Machine-learning estimates, not calculations

Formula  Theory  Remark  Ideal work of separation (W$_{sep}$) [J/m^2]
I4/mcm Mo5Si3(100) on Fm-3m LuN(100)  surrogate r2SCAN+rVV10  this method failed a lab check: work of separation  2.45
Fe$_3$Al$_2$Si$_4$(010) deposited on HfS$_3$(001)  surrogate r2SCAN+rVV10  this method failed a lab check: work of separation  1.73
Ta$_6$S(001) deposited on Mg$_2$Ge(110)  surrogate r2SCAN+rVV10  this method failed a lab check: work of separation  2.85
Pm-3m Cu3Au(111) on Fm-3m ZrN(100)  surrogate r2SCAN+rVV10  -  2.17
P2/c ZnWO4(110) on P63mc ZnS(0001)A  surrogate r2SCAN+rVV10  -  1.04
Nb(100) deposited on Rb$_2$O(111)  surrogate r2SCAN+rVV10  this method failed a lab check: work of separation  0.44
Sn(101) deposited on Ta$_2$N(11$\bar{2}$$\bar{1}$)  surrogate r2SCAN+rVV10  -  2.39
Fm-3m TiN(100) on Pm-3m LaPb3(111)  surrogate r2SCAN+rVV10  -  0.96